Machine-learning estimates, not calculations

Fm-3m Ir(110) on Cc Cu2SiSe3(010) was studied in surrogate r2SCAN+rVV10 (remark: this method failed a lab check: work of separation), where its separation work equals 3.11 J/m2. fcc Cu(111) on a cubic HfN(100) substrate was studied in surrogate r2SCAN+rVV10, where its separation work equals 2.55 J/m2. cubic SrF₂(111) on a tetragonal KAlF₄(001) substrate was studied in surrogate r2SCAN+rVV10, where its separation work equals 0.19 J/m2. Within surrogate r2SCAN+rVV10, orthorhombic SrNbO₃(100) on an orthorhombic SiS₂(010) substrate (remark: this method failed a lab check: work of separation) is found to have a separation work of 0.89 J/m2. monoclinic TaSb₂(201̄) on a cubic LuPd(100) substrate was studied in surrogate r2SCAN+rVV10, where its separation work equals 2.64 J/m2. Within surrogate r2SCAN+rVV10, Pnnm CrB4(101) on I4/mmm TaNi2(110) is found to have a separation work of 4.61 J/m2. Pbcn W2C(010) on Pm-3m Ti3AlC(110) was studied in surrogate r2SCAN+rVV10, where its separation work equals 5.12 J/m2. Within surrogate r2SCAN+rVV10, fcc Al(110) on a trigonal GeO₂(101̄1) substrate (remark: this method failed a lab check: work of separation) is found to have a separation work of 1.8 J/m2. Within surrogate r2SCAN+rVV10, fcc Au(111) on a delafossite PtCoO₂(112̄0) substrate is found to have a separation work of 1.8 J/m2. hexagonal Tm(101̄0) on an orthorhombic Pd₂B(101) substrate was studied in surrogate r2SCAN+rVV10, where its separation work equals 3.78 J/m2. hexagonal Be(0001) on a cubic AgCl(100) substrate was studied in surrogate r2SCAN+rVV10 (remark: this method failed a lab check: work of separation), where its separation work equals 1.12 J/m2. Within surrogate r2SCAN+rVV10, tetragonal CoPt(100) on a rock-salt TbN(100) substrate (remark: this method failed a lab check: work of separation) is found to have a separation work of 2.8 J/m2. Ga(010) on NiSi2(111) (fluorite structure) was studied in surrogate r2SCAN+rVV10 (remark: this method has passed no lab check, and failed one on pairs that react), where its ideal work of separation (W_sep) equals 2.02 J/m2. trigonal Pr₂O₂S(011̄1) on a rhombohedral BiAlO₃(112̄0) substrate was studied in surrogate r2SCAN+rVV10, where its separation work equals 1.34 J/m2. Within surrogate r2SCAN+rVV10, tetragonal SnF₄(001) on a tetragonal Cu₂CdSnS₄(001) substrate is found to have a separation work of 0.35 J/m2. Fm-3m InTe(110) on P21/c MoO2(10-1) was studied in surrogate r2SCAN+rVV10, where its separation work equals 0.55 J/m2. hexagonal Ti₂AlC(0001) on a hexagonal LaGa₂(101̄1) substrate was studied in surrogate r2SCAN+rVV10, where its separation work equals 2.97 J/m2. orthorhombic ScGe(010) on a tetragonal HgCdTe₂(100) [zincblende (110)] substrate was studied in surrogate r2SCAN+rVV10 (remark: this method failed a lab check: work of separation), where its separation work equals 1.16 J/m2. Within surrogate r2SCAN+rVV10, Cmcm YGe(001) on Im-3m W(111) is found to have a separation work of 3.24 J/m2. trigonal Se(101̄0) on a cubic K₂O(111) substrate was studied in surrogate r2SCAN+rVV10, where its separation work equals 0.41 J/m2. Within surrogate r2SCAN+rVV10, C2/m CuAl(11-2) on P63/mmc C(0001) is found to have a separation work of 0.42 J/m2. Within surrogate r2SCAN+rVV10, L10 NbIr(110) on a tetragonal Sn(101) substrate is found to have a separation work of 3.06 J/m2. Within surrogate r2SCAN+rVV10, cubic TaN(100) on a cubic KMgF₃(100) substrate (remark: this method failed a lab check: work of separation) is found to have a separation work of 0.62 J/m2. cubic ScAl₃(100) on a cubic PmPo(100) substrate was studied in surrogate r2SCAN+rVV10, where its separation work equals 1.25 J/m2. Within surrogate r2SCAN+rVV10, R-3m LiRhO2(10-14) on I-42d AgAlTe2(101) is found to have a separation work of 1 J/m2. P63/mmc PdTe(10-11) on Pnma MoGe2(001) was studied in surrogate r2SCAN+rVV10, where its separation work equals 2.17 J/m2. orthorhombic ZrSi(001) on a tetragonal Mo₂B(101) substrate was studied in surrogate r2SCAN+rVV10, where its separation work equals 4.5 J/m2. P4/mmm CoPt(101) on Cmcm Pd3Te2(010) was studied in surrogate r2SCAN+rVV10, where its separation work equals 2.22 J/m2. C2/m NbTe2(20-1) on Fm-3m Pd(100) was studied in surrogate r2SCAN+rVV10, where its separation work equals 1.86 J/m2. L12 Ni₃Si(100) on a TiSi₂(001) (Fddd) substrate was studied in surrogate r2SCAN+rVV10, where its separation work equals 5.13 J/m2. tetragonal NiF₂(110) on an orthorhombic FeSe₂(101) substrate was studied in surrogate r2SCAN+rVV10, where its separation work equals 0.4 J/m2. cubic V₃Ge(100) on a L10 NbIr(101) substrate was studied in surrogate r2SCAN+rVV10, where its separation work equals 4.49 J/m2.